compound & symmetry & system & functional & work function [eV] \\
\hline
Sc2Au2Sn & P4/mbm, tetragonal & (111)-oriented surface & ML-r²SCAN+rVV10 & 3.93 \\
SrNi2P4 & Fm-3m, cubic & (111)-oriented surface & ML-r²SCAN & 3.28 \\
LaFeN3 & P-1, triclinic & (100)-oriented surface & ML-r²SCAN & 3.07 \\
LaNiSi3 & Cmmm, orthorhombic & (010)-oriented surface & ML-r²SCAN & 4.82 \\
YTl3 & Pm-3m & (111) surface & ML-r²SCAN & 3.79 \\
Al3W4N8 & P63/mmc & (0001) surface & ML-r²SCAN & 4.15 \\
ordered Hf0.75Zr0.25Ni & Pmm2, orthorhombic & (010)-oriented surface & ML-r²SCAN & 3.88 \\
Hf2VFeAl2 & Amm2, orthorhombic & (031)-oriented surface & ML-r²SCAN & 3.99 \\
Ca3ZrMnZn10Rh3 & Fm-3m, cubic & (331)-oriented surface & ML-r²SCAN & 3.42 \\
Sr8Fe3Zn & R-3m, rhombohedral & (0001)-oriented surface & ML-r²SCAN+rVV10 & 2.77 \\
RuW2 & I4/mcm, tetragonal & (101)-oriented surface & ML-r²SCAN & 4.50 \\
HfZrTiNb & P4mm & (110) surface & ML-r²SCAN & 4.20 \\
Ru8Ni & I4/mmm & (310) surface & ML-r²SCAN & 4.65 \\
La3HgFe & Pm-3m & (210) surface & ML-r²SCAN & 2.81 \\
W2Mo2Mn & C2/m, monoclinic & (001)-oriented surface & ML-r²SCAN & 4.41 \\
ordered Ti0.5Zr0.5Tc & Fm-3m, cubic & (331)-oriented surface & ML-r²SCAN & 4.03 \\
TaAl2Sn3Au & I4/mmm, tetragonal & (103)-oriented surface & ML-r²SCAN & 4.31 \\
CrPd5P & P4/mmm, tetragonal & (312)-oriented surface & ML-r²SCAN & 4.59 \\
Nb3Cu4Sn4 & Immm, orthorhombic & (121)-oriented surface & ML-r²SCAN & 4.49 \\
Be2YO4 & I4/mmm, tetragonal & (001)-oriented surface & ML-r²SCAN & 6.16 \\
Li2GaP & P21, monoclinic & (20-1)-oriented surface & ML-r²SCAN+rVV10 & 3.18 \\
SrPtZn & Pnma, orthorhombic & (001)-oriented surface & ML-r²SCAN & 2.60 \\
La3P2Se & P-3m1, trigonal & (0001)-oriented surface & ML-r²SCAN & 3.92 \\
MgInGa & C2/m & (20-1) surface & ML-r²SCAN & 3.91 \\